ML-r2SCAN+rVV10 gives orthorhombic MgCd$_{3}$H$_{24}$N$_{8}$Cl$_{8}$ (space group Cmm2) a hole mass of 3.8 m_e.
ML-r2SCAN+rVV10 gives tetragonal K$_{2}$Sr$_{3}$Ti$_{4}$O$_{11}$F$_{2}$ (space group I4/mmm) a hole mass of 2.02 m_e.
ML-DFT (r2SCAN) gives rhombohedral LuSc$_{3}$(BO$_{3}$)$_{4}$ (space group R32) a hole mass of 3.10 m_e.
ML-r2SCAN+rVV10 gives CsKUSn2S6 (space group P-1) a hole mass of 1.70 m_e.
ML-r2SCAN+U gives tetragonal NiCoGeO$_{4}$ (space group P4$_{1}$22) a hole mass of 8.7 m_e.
ML-DFT (r2SCAN) predicts that rhombohedral Cs$_{4}$La$_{3}$YO$_{8}$ (space group R-3m) has a hole mass of 1.79 m_e.
ML-r2SCAN+rVV10 predicts that C16H12N8S2 (space group P4212) has a hole mass of 7.5 m_e.
ML-r2SCAN+rVV10 predicts that monoclinic Ac$_{5}$Sb$_{4}$F$_{3}$ (space group P2) has a hole mass of 0.65 m_e.